Estimated by a model fitted to DFT

ML-HSE06 hybrid DFT predicts that diffusion of the Re_{C}-Va_{C} complex in silicon carbide (SiC) (F-43m) (3C, net charge 0) has a migration barrier of 4.9 eV.